{"formula": "HfTiRuIr", "sg": "F-43m", "xc": "ML-r2SCAN meta-GGA", "intraband plasma frequency [eV]": 4.70}